Estimates for ideal, clean interfaces

Pm$\bar{3}$m NiAl(110)/Fm$\bar{3}$m Co$_2$FeAl(110) by ML-predicted r²SCAN+rVV10 => work of separation 4.59 J m-2
Pm$\bar{3}$m HoRh(100)/Cmcm TiSi$_2$(010) by ML-predicted r²SCAN+rVV10 => work of separation 4.54 J m-2
P6$_3$/mmc Nb$_2$GaC(0001)/P2$_1$2$_1$2$_1$ BaSiO$_3$(001) by ML-predicted r²SCAN+rVV10 (remark: this method failed a lab check: work of separation) => work of separation 0.98 J m-2
Fe(110) on ScB2(10−11) (aluminium diboride structure) by ML-predicted r²SCAN+rVV10 (remark: this method has passed no lab check, and failed one on pairs that react) => work of separation 4.17 J m-2
P$\bar{4}$2$_1$c Pd$_4$S(100)/P2$_1$3 RhSi(111) by ML-predicted r²SCAN+rVV10 => work of separation 3.77 J m-2
Fm-3m Pt(100) on P63/mmc Be(10-10) by ML-predicted r²SCAN+rVV10 => work of separation 5.34 J m-2
V(110) on Ca-ended CaSnO3(010) (orthorhombic perovskite structure) by ML-predicted r²SCAN+rVV10 (remark: this method failed a lab check: a work of adhesion's change between two substrates) => work of separation 1.82 J m-2
P4/nmm CaHCl(001)/Pa$\bar{3}$ RuSe$_2$(100) by ML-predicted r²SCAN+rVV10 => work of separation 0.26 J m-2
R$\bar{3}$m Bi(0001)/R$\bar{3}$m NaN$_3$(01$\bar{1}$2) by ML-predicted r²SCAN+rVV10 (remark: this method failed a lab check: work of separation) => work of separation 0.22 J m-2
Cmcm Y3Ge4(001) on I41md NbAs(103) by ML-predicted r²SCAN+rVV10 => work of separation 1.74 J m-2
C2/m As$_2$Te$_3$(100)/P4/nmm PrOI(001) by ML-predicted r²SCAN+rVV10 => work of separation 0.16 J m-2
Ir(001) on YAlO3(010) (orthorhombic perovskite structure) by ML-predicted r²SCAN+rVV10 (remark: this method failed a lab check: a work of adhesion's change between two substrates) => work of separation 2.35 J m-2